ML estimates for possibly hypothetical materials (not first-principles results):

We ran ML-RPBE on the (001) face of AlBa2MnN3 (No. 64) and found that its energy of adsorption of CO (GGA-RPBE) is -1.21 eV.
We ran ML-HSE06 on the (10-10) surface of Sr3Bi3TaSi2O14 (P321) (from the bulk band edges) and found that its ionisation energy is 6.87 eV.
When the (100) face of LaPd5Si (No. 123) is calculated with ML-r2SCAN, the workfunction is 3.95 eV.
When the LaRh3/6H-SiC(0001) metal-semiconductor junction is calculated with ML-r2SCAN with HSE06 band edges (remark: this method failed a lab check), the n-SBH is 1.19 eV.
We ran ML-r2SCAN+U on the neutral manganese vacancy (V_Mn) in Fe10Mn6Ni4O34Ti3 (No. 148) (manganese-rich environment) and found that its formation energy E_f is 4.60 eV.
We ran ML-r2SCAN+U on Li2O3W (No. 12) and found that its effective mass (holes) is 3.5 m_0.
When amorphous Sc64Si22Sr14 oxide is calculated with ML-r2SCAN (remark: a learned potential made the glass), the energy of formation (E_form) is -3.44 eV/atom.
When Fm-3m KBr(100) on P42/mnm MgH2(100) is calculated with ML-r2SCAN+rVV10 with HSE06 band edges, the band offset VBM(film) − VBM(substrate) is -0.39 eV.
We ran ML-r2SCAN with HSE06's shift on PSeS glass (atomic ratio P:Se:S = 44:22:34) (remark: a learned potential made the glass; this method failed a lab check) and found that its estimated Tauc gap is 2.14 eV.
We ran ML-r2SCAN+rVV10 on P63/mmc Sr(10-10) on P4/nmm TmOCl(001) (remark: this method failed a lab check) and found that its ideal work of separation (W_sep) is 0.30 J/m^2.
We ran ML-r2SCAN+rVV10 on Co8F3H6N5O2 (No. 2) and found that its average electron effective mass is 5.1 m_0.
We ran ML-r2SCAN, without spin-orbit coupling, over all directions on Ag2GaO4Rh (No. 164) and found that its average electron effective mass is 0.51 m_0.
We ran ML-HSE06 on AlInNd2O6 (No. 14) and found that its static relative permittivity is 19.1.
We ran ML-r2SCAN on BiInNa4O6 (No. 5) and found that its average electron effective mass is 0.44 m_0.
We ran ML-r2SCAN+rVV10 with HSE06 band edges on monolayer h-BN on Ag(110) (remark: this method failed a lab check) and found that its n-SBH is 2.31 eV.
We ran ML-r2SCAN+rVV10 with HSE06 band edges on Pt3Sn(111)/single-layer PtTe2 (remark: this method failed a lab check) and found that its n-SBH is 0.86 eV.
We ran ML-HSE06 on the (-111) surface of AsUF6 (P-1) (from the bulk band edges) and found that its ionisation energy is 6.71 eV.
We ran ML-r2SCAN on Al22.8B14.3Zn3.7O59.3 glass (remark: a learned potential made the glass) and found that its static dielectric constant is 7.05.
We ran ML-r2SCAN+rVV10 on W–Ca–O–N glass (24.5 at.% W, 10.5 at.% Ca, 26.6 at.% O and 38.3 at.% N) (remark: a learned potential made the glass) and found that its ρ is 6.95 g cm⁻³.
We ran ML-r2SCAN with HSE06 band edges on a zirconium-for-lutetium substitution (Zr_Lu) in lutetium vanadate (No. 88) (remark: further charges may be stable) and found that its ε(1+/0) − E_v is 3.26 eV.
When AlPd2Sc2 (No. 71) is calculated with ML-r2SCAN, from the Fermi surface, the mean plasma frequency is 4.25 eV.
We ran ML-r2SCAN+rVV10 on a LiH(100)/Pb2V2O7(110) (Fd-3m) stack, lattice match 3 (remark: this method failed a lab check) and found that its ideal work of separation (W_sep) is 0.70 J/m^2.
We ran ML-PBEsol on the (010) face of GeIr2SiV2 (No. 6) and found that its surface energy γ is 2.60 J/m^2.
When a Pb2ZrTiO6(110) [perovskite (100)]/Ta2C(01-11) stack is calculated with ML-r2SCAN+rVV10 (remark: this method failed a lab check), the ideal work of separation (W_sep) is 2.51 J/m^2.
When the (010) face of Rb2Cu(H2As2O7)2·2H2O (No. 2) (from the bulk band edges) is calculated with ML-r2SCAN, the ionisation energy is 6.34 eV.
When YScRh2Te2 (I-42d) is calculated with ML-r2SCAN+rVV10, the modulus of rigidity is 52 GPa.
We ran ML-r2SCAN on the (111) face of Br3Li6N (No. 14) and found that its surface energy γ is 0.34 J/m^2.
We ran ML-r2SCAN+rVV10 on a hexagonal MoS2(0001)/KTaO3(110) stack, lattice match 2 (remark: this method failed a lab check) and found that its ideal work of separation (W_sep) is 0.26 J/m^2.
We ran ML-r2SCAN+rVV10 on GaAsSbTe glass (atomic ratio Ga:As:Sb:Te = 20:40:18:22) (remark: a learned potential made the glass) and found that its ρ is 5.43 g cm⁻³.
When the (10-13) face of BaGe2Ni3 (No. 194) is calculated with ML-r2SCAN, the surface energy γ is 1.13 J/m^2.
When the interface of BaSnO3 with LaAl0.25Sc0.75O3 on a (001) SrTiO3 substrate is calculated with an ML model of a dielectric-dependent hybrid+SOC (remark: this method failed a lab check), the band offset VBM(first layer) − VBM(second layer) is -0.76 eV.
We ran ML-r2SCAN+rVV10 on the (001) face of Cs8In14MoS4 (No. 5) and found that its ionisation energy is 2.52 eV.